Formula; Functional; Remark; Result
single-layer HfSe2 contacted by Pd(110); ML-r²SCAN+rVV10 with HSE06 band edges; this method failed a lab check; n-type Schottky barrier 0.40 eV
two-layer Mg2Tl2Se5; ML-r²SCAN+rVV10; this method failed a lab check; work of separation 0.284 J/m2